Predictions of a model fitted to DFT for real and hypothetical materials:

Q: What does ML-r2SCAN+rVV10 give for LiPTeO$_6$ in P4$_2$nm?
A: The elastic shear modulus is 116 GPa.

Q: What does ML-DD-r2SCANH with spin-orbit coupling give for HgZn4BeTe6 in P-421m?
A: The estimated band gap is 2.0 eV.